At the ML-r2SCAN level, Ag$_{7}$Cu$_{5}$Ga$_{3}$Hg (R3m, no. 160) shows a R(450 nm) of 58.4 %. According to ML-r2SCAN, B$_{2}$Hf$_{2}$N$_{4}$ScZr (P$\bar{6}$m2, no. 187) has a R(450 nm) of 33.6 %. At the ML-r2SCAN level, Ca3AgIn12 (P4/mmm) shows a R(450 nm) of 80.3 %. According to ML-r2SCAN, MoRu$_{2}$V$_{3}$ (P$\bar{3}$m1, no. 164) has a R(450 nm) of 63.3 %.